Compound & Symmetry & Theory & Incompressibility [GPa] \\
\hline
Y2Au6Al3 & R-3c & ML-DFT (r2SCAN) & 117 \\
Cu$_3$Se$_4$ & Fd$\bar{3}$m & ML-DFT (r2SCAN) & 77 \\